Surrogate-model predictions

* polar orthorhombic HfO2, F on O's site next to S on O's site: ML-predicted HSE06 (remark: shallow levels aren't counted) transition level above valence band (+3/+1) 1.84 eV